These calculated values have been blurred a little, so none is exact.

Based on approximate r2SCAN+rVV10 with HSE06 band edges, the valence band lineup (bottom layer measured from the top layer) for monolayer BiOI stacked on monolayer GeI₂ (remark: this method failed a lab check: barrier for holes) is estimated at about 0.5 eV.
Estimated valence band lineup (bottom layer measured from the top layer) for monolayer PtSSe stacked on monolayer BiTeCl (remark: this method failed a lab check: barrier for holes) (approximate r2SCAN+rVV10 with HSE06 band edges): about -1.2 eV.
Approximate r2SCAN+rVV10 with HSE06 band edges valence band lineup (bottom layer measured from the top layer) for HfSeS on MoSi2N4 (remark: this method failed a lab check: barrier for holes): -0.43 eV.
When monolayer BiITe stacked on monolayer WS₂ (remark: this method failed a lab check: barrier for holes) is treated with approximate r2SCAN+rVV10 with HSE06 band edges, the valence band lineup (bottom layer measured from the top layer) is -0.18 eV.
The approximate r2SCAN+rVV10 with HSE06 band edges number for the valence band lineup (bottom layer measured from the top layer) of monolayer SnSe₂ stacked on monolayer SnS (remark: unreliable, as it has next to no gap; this method failed a lab check: barrier for holes) is about 0.4 eV.
Note on monolayer Mo₀.₅W₀.₅Te₂ stacked on monolayer MoSTe (remark: this method failed a lab check: barrier for holes): valence band lineup (bottom layer measured from the top layer) with approximate r2SCAN+rVV10 with HSE06 band edges is 0.18 eV.
Turning to monolayer BiOCl stacked on monolayer MoTe₂ (remark: this method failed a lab check: barrier for holes), the approximate r2SCAN+rVV10 with HSE06 band edges valence band lineup (bottom layer measured from the top layer) amounts to 2.76 eV.
Q: What is the approximate r2SCAN+rVV10 with HSE06 band edges valence band lineup (bottom layer measured from the top layer) for monolayer GaS stacked on monolayer InSe (remark: this method failed a lab check: barrier for holes)? A: about 0.3 eV.
System: monolayer MoSeS stacked on monolayer Mo₀.₅W₀.₅S₂ (remark: this method failed a lab check: barrier for holes); functional: approximate r2SCAN+rVV10 with HSE06 band edges; valence band lineup (bottom layer measured from the top layer): about 0.2 eV.
The approximate r2SCAN+rVV10 with HSE06 band edges prediction for the valence band lineup (bottom layer measured from the top layer) of ZrSeS on MoTeS (remark: this method failed a lab check: barrier for holes) is 0.12 eV.
The valence band lineup (bottom layer measured from the top layer) for BiOCl on ZrNBr (remark: this method failed a lab check: barrier for holes), according to approximate r2SCAN+rVV10 with HSE06 band edges, is 1.2 eV.
Within the approximate r2SCAN+rVV10 with HSE06 band edges approximation, the valence band lineup (bottom layer measured from the top layer) for monolayer CH stacked on monolayer In2Se3-tet (remark: this method failed a lab check: barrier for holes) takes the value -0.41 eV.
Within approximate r2SCAN+rVV10 with HSE06 band edges, the valence band lineup (bottom layer measured from the top layer) for monolayer MoSSe stacked on monolayer PtSeS (remark: this method failed a lab check: barrier for holes) comes to -1.0 eV.
For reference, the approximate r2SCAN+rVV10 with HSE06 band edges valence band lineup (bottom layer measured from the top layer) for monolayer BiTeI stacked on monolayer InSe (remark: this method failed a lab check: barrier for holes) is about -0.7 eV.
If you need the valence band lineup (bottom layer measured from the top layer) for monolayer Mo₀.₇₅W₀.₂₅Se₂ stacked on monolayer BiITe (remark: this method failed a lab check: barrier for holes), approximate r2SCAN+rVV10 with HSE06 band edges gives -0.3 eV.
Applied to monolayer WTe₂ stacked on monolayer WSi₂N₄ (remark: this method failed a lab check: barrier for holes), approximate r2SCAN+rVV10 with HSE06 band edges gives the valence band lineup (bottom layer measured from the top layer) as about -0.78 eV.
If you need the valence band lineup (bottom layer measured from the top layer) for monolayer PbI₂ stacked on monolayer PtSe₂ (remark: this method failed a lab check: barrier for holes), approximate r2SCAN+rVV10 with HSE06 band edges gives about 0.6 eV.
The valence band lineup (bottom layer measured from the top layer) for PtS2 on Mo0.75W0.25S2 (remark: this method failed a lab check: barrier for holes), according to approximate r2SCAN+rVV10 with HSE06 band edges, is about 0.8 eV.
